LaBi₃O₆ (R3̄, #148), missing La atom, at the chemical potential limit most favorable to the defect | ML-r2SCAN with HSE06 band edges (remark: further charges may be stable) | defect formation enthalpy with the Fermi energy at midgap: 0.06 eV
ZnAlSbTe (R3m), Te on Zn's site, in the growth that favours it most | ML-r2SCAN+rVV10 with HSE06 band edges (remark: further charges may be stable) | defect formation enthalpy with the Fermi energy at midgap: 2.21 eV
InBiTe₃ (P2₁/m, #11), Co interstitial | an ML model of the study of a defect (r2SCAN+rVV10, against HSE06's band edges) (remark: further charges may be stable) | ΔEf of the defect at midgap under optimal growth conditions for its formation: 1.02 eV
Pt₂NiZnO₄ (F222, #22), missing Pt atom, at the chemical potential limit most favorable to the defect | ML-r2SCAN with HSE06 band edges (remark: further charges may be stable) | defect formation enthalpy with the Fermi energy at midgap: 0.38 eV